* Sr8BiMo15O32 (C2/m): ML-r2SCAN+U E<sub>f</sub> -2.3 eV atom⁻¹
* Ca<sub>3</sub>Al<sub>2</sub>H<sub>16</sub>C<sub>11</sub> (P6<sub>3</sub>/mmc, #194): ML-r2SCAN+rVV10 E<sub>f</sub> -0.3 eV atom⁻¹
* 70WO<sub>3</sub>-25Al<sub>2</sub>O<sub>3</sub>-5TiO<sub>2</sub> glass (mol%): ML-r2SCAN+rVV10 (remark: a learned potential made the glass) density 4.8 g/cc
* KAgHfF<sub>6</sub> (Pmm2, #25): ML-r²SCAN hole effective mass m<sub>h</sub>* 22 m_0